{"formula": "Cu(110) contact to ML SnS", "xc": "ML-r²SCAN+rVV10 with HSE06 band edges", "remark": "this method failed a lab check", "n-type Schottky barrier height [eV]": 0.72}
{"formula": "orthorhombic LaAsTe(101) covered by hexagonal WN(0001)", "xc": "ML-r²SCAN+rVV10 with HSE06 band edges", "remark": "this method failed a lab check", "n-type Schottky barrier height [eV]": 0.18}
{"formula": "ZrCd7GaGePt2", "sg": "P6_3mc", "xc": "ML-r2SCAN", "heat of formation [eV atom⁻¹]": -0.28}
{"formula": "ZrRh2Ir", "sg": "P4/mmm", "xc": "ML-r2SCAN", "heat of formation [eV atom⁻¹]": -0.77}
{"formula": "Al4CrSi7P10Pb", "sg": "P3_121", "case": "temperature: 300", "xc": "ML-r2SCAN", "Tr(κ_L)/3 of the isotopically pure material at 300 K (BTE, r2SCAN functional) [W/m-K]": 7.2}
{"formula": "SrMgGe", "sg": "Pnma", "case": "antisite Mg on the Sr sublattice (Mg_Sr), at the chemical potential limit most favorable to the defect", "xc": "ML-r²SCAN with HSE06 band edges", "remark": "further charges may be stable", "formation energy with the Fermi level at midgap [eV]": 0.58}
{"formula": "Y2MoN3", "sg": "Pnma", "xc": "ML-r2SCAN", "heat of formation [eV atom⁻¹]": -1.46}
{"formula": "SAsSe2", "sg": "P4/mmm", "case": "(101) surface", "xc": "ML-r²SCAN+rVV10", "γ_surf [J m⁻²]": 0.15}